compound & space group & method & formation energy [eV per atom] \\
\hline
Dy$_{3}$VO$_{6}$ (dysprosium vanadium oxide) & C2 & ML-r²SCAN+U & -3.6 \\